Estimated by a model fitted to DFT

ML-HSE06 run on 3C-SiC, complex of Pt at a site normally held by C and Be substituting for C at nearest-neighbour separation (remark: shallow levels aren't counted) finished: 0/-1 ionization level above the VBM = 1.7 eV
ML-HSE06 run on HfO2 in Pca21, vacant Hf site paired with a Fe_i interstitial finished: binding energy at E_F = the conduction band's bottom = 0.04 eV
ML-predicted HSE06 run on monoclinic ZrO2, Be_Zr-C_i complex finished: binding energy (positive if they attract) (Fermi level at the conduction band's bottom) = -0.03 eV
ML-predicted HSE06 run on Si2N2O in Cmc21, Cl on O's site next to interstitial vanadium (V, which isn't a vacancy) finished: binding energy E_b for Cl_O′ + vanadium_i^{•} -> (Cl_O-vanadium_i)^{×} (positive if bound) = 1.66 eV
surrogate HSE06 run on cubic BN, extra Ni atom between lattice sites adjacent to La occupying one B site (remark: shallow levels aren't counted) finished: transition level above valence band (+1/0) = 3.2 eV
ML-HSE06 run on 2H-MoS2 in P63/mmc, Mg_Mo-N_i pair finished: binding energy in the neutral charge state = 1.84 eV
ML-estimated HSE06 run on zinc-blende AlAs in F-43m, nearest-neighbor pair of Se replacing an As atom and an Ag atom occupying an Al site finished: binding energy, neutral complex from neutral partners = 2.34 eV
ML-estimated HSE06 run on zircon (ZrSiO4), substitutional Ba on the Si sublattice next to substitutional N on the O sublattice finished: binding energy of the 0 complex = 2.05 eV
surrogate r2SCAN run on θ-Al2O3, diffusing Si interstitials with charge -2 finished: activation energy for migration = 0.92 eV
ML-HSE06 run on rock-salt MgO, complex of P occupying one O site and one Ga atom in place of a host Mg atom at nearest-neighbour separation (remark: shallow levels aren't counted) finished: (+6/+4) level measured from the valence band maximum = 0.2 eV
ML-estimated HSE06 run on β-Ga2O3, La on the Ga sublattice as a nearest neighbour of one N atom in an interstitial position finished: binding energy of the pair in charge state 0 = 0.14 eV
ML-estimated r2SCAN run on rutile GeO2, interstitial Br with charge +3 finished: migration barrier = 1.48 eV
ML-HSE06 run on wurtzite AlN, Si_Al substitution beside P on the N site (remark: shallow levels aren't counted) finished: location of ε(+2/+1) above the valence band edge = 0.26 eV
ML-estimated HSE06 run on rhombohedral LaAlO3, nearest-neighbor pair of a silicon atom occupying an aluminum site and substitutional indium on the aluminum sublattice finished: energy gain upon In_Al(0) + Si_Al(+1) → In_Al–Si_Al(+1) = 0.11 eV
ML-HSE06 run on wurtzite GaN, F interstitial beside Te substituting for N finished: equilibrium binding energy at mid-gap = 0.88 eV
ML-HSE06 run on zinc-blende CdTe in F-43m, B_Cd-Hf_Cd pair finished: binding energy at E_F = the conduction band's bottom = 0.18 eV